Estimates for ideal, clean interfaces

Q: What does surrogate r2SCAN+rVV10 give for the Fm-3m Al(111)/R-3c Ni3C(01-12) interface?
A: The work of separation is 4.38 J/m².

Q: What does surrogate r2SCAN+rVV10 give for C2/m Ni3Sn4(20-1) on Fm-3m Li2Te(111) (remark: this method failed a lab check: work of separation)?
A: The work of separation is 0.57 J/m².

Q: What does surrogate r2SCAN+rVV10 give for the I4/mmm NbPd3(001)/Fd-3m MgAl2O4(100) interface (remark: this method failed a lab check: work of separation)?
A: The work of separation is 3.21 J/m².

Q: What does surrogate r2SCAN+rVV10 give for P4/mbm Hf3Ge2(100) on Pmn21 Cu2ZnSiS4(010) (remark: this method failed a lab check: work of separation)?
A: The work of separation is 1.99 J/m².